crystal  symmetry  functional  E_form [eV atom⁻¹]
Ti4Se5Te  C2/m  ML-r2SCAN  -1.21
CuMgCaF6  P42nm  ML-r2SCAN  -3.24
Sr3P6O6N8  P-3  ML-HSE06  -1.68
As2SO6  P21212  ML-r2SCAN  -1.32
CaAlP  Pnma  ML-r2SCAN  -0.94
Y6CuSe5  C2/m  ML-r2SCAN+rVV10  -1.80
Zr3ScMo2Pd18  P63/mcm  ML-r2SCAN  -0.57
K3In2Se4  Pnnm  ML-r2SCAN+rVV10  -1.11